Approximate values: calculated results with some random noise added.

Result for the vacancy–chlorine complex (V_S–Cl_S) in sphalerite (ZnS), approximate HSE06 level, transition level (3+/+) above Ev: 1.43 eV.
With approximate r²SCAN, the acceptor level (0/-) above Ev for Mg on Ga's site next to Mg on Ga's site in β-Ga2O3 (C2/m) is about -0.03 eV.
The approximate r²SCAN value of the double acceptor level (-/2-) above Ev for the cadmium–cadmium complex (Cd_Ga–Cd_Ga) in zinc blende GaP (F-43m, no. 216) is 0.5 eV.
In the case of the vacancy–arsenic complex (V_Si–As_Si) in α-quartz SiO2 (P3221, no. 154) (remark: As_Si–v_Si(-1) has rearranged away from the named sites; the host may rearrange around As_Si–v_Si(-1); As_Si–v_Si(-3) may not be converged), the transition level (-/3-) above Ev from approximate PBE0 is 5.27 eV.
The approximate PBE0 donor level (+/0) above Ev for a titanium-on-gallium substitution in β-Ga2O3 (C2/m, no. 12) is 3.27 eV.
The acceptor level (0/-) above Ev for an oxygen–beryllium divacancy (V_O–V_Be) in wurtzite BeO, according to approximate PBE0, is about 6.2 eV.
Turning to the vacancy–fluorine complex (V_O–F_O) in bixbyite Y2O3 (remark: F_O–v_O(-1) has rearranged away from the named sites), the approximate r²SCAN acceptor level (0/-) above Ev amounts to 4.64 eV.
Our approximate HSE06 estimate of the donor level (+/0) above Ev for Ge on C's site next to N on C's site in C (Fd-3m) is about 3.55 eV.
In the case of the hydrogen–hydrogen complex (H_i–H_i) in β-Si3N4, the transition level (0/2-) above Ev from approximate r²SCAN is about 4.3 eV.
The table lists the approximate HSE06 double donor level (2+/+) above Ev for the yttrium–nitrogen complex (Y_Ge–N_O) in α-quartz GeO2 (remark: N_O–Y_Ge can rearrange into a lower defect; the host may rearrange around N_O–Y_Ge(+1); the host may rearrange around N_O–Y_Ge(+2)) as about 1.98 eV.
For the donor level (+/0) above Ev for the scandium–germanium complex (Sc_Zr–Ge_Zr) in monoclinic ZrO2 (remark: the host may rearrange around Ge_Zr–Sc_Zr(+1)), the approximate PBE0 value is 0.81 eV.
If you need the triple acceptor level (2-/3-) above Ev for a molybdenum vacancy in 2H-MoS2 (remark: v_Mo(-3) may not be converged), approximate HSE06 gives 1.45 eV.
According to approximate PBE0, the triple donor level (3+/2+) above Ev for Nb on Hf's site next to a vacancy of O in monoclinic HfO2 (P21/c) equals about 3.49 eV.
The approximate r²SCAN functional places the double donor level (2+/+) above Ev for the oxygen–nitrogen complex (O_C–N_C) in 4H-SiC at about 1.1 eV.
For the transition level (5+/+) above Ev for the nitrogen–aluminum complex (N_O–Al_Zn) in InGaZnO4 (P2/m, no. 10, an ordered alloy) (remark: Al_Zn–N_O(+5) has rearranged away from the named sites; Al_Zn–N_O(+5) may not be converged; the host may rearrange around Al_Zn–N_O(+5)), the approximate r²SCAN value is -0.6 eV.
Going by approximate r²SCAN, the double donor level (2+/+) above Ev for N on O's site next to a vacancy of Sc in cubic Sc2O3 (Ia-3) should be 1.65 eV.
Property: triple acceptor level (2-/3-) above Ev; system: the titanium–calcium complex (Ti_Zr–Ca_Zr) in baddeleyite (ZrO2); approximate HSE06 value: 4.4 eV.
As for a silicon-on-boron substitution in zinc blende BN, the transition level (+/-) above Ev with approximate HSE06 comes out at 5.8 eV.
